Output of a DFT surrogate for materials that may not exist (not calculations):

When the ReSi3/amorphous Al2O3 interface is calculated with ML-r²SCAN (remark: a learned potential made the glass; this method failed a lab check), the effective work function is 4.10 eV.